Learned estimates of DFT results:

ML-DFT (r2SCAN) run on YPt7P2 (I4/mmm) finished: absorption cross section per unit volume of a small sphere in water from 700 to 1350 nm = 4.8 μm²/μm³
ML-DFT (r2SCAN) run on Sr6Nb6P3Pd3N11 (P4/mmm) finished: absorption cross section per unit volume of a small sphere in water from 700 to 1350 nm = 7.0 μm²/μm³
ML-DFT (r2SCAN) run on Sr2In2Au (C2/m) finished: absorption cross section per unit volume of a small sphere in water from 700 to 1350 nm = 6.7 μm²/μm³
ML-DFT (r2SCAN) run on Ba4Mg3In9Ag6 (P2/m) finished: absorption cross section per unit volume of a small sphere in water from 700 to 1350 nm = 4.8 μm²/μm³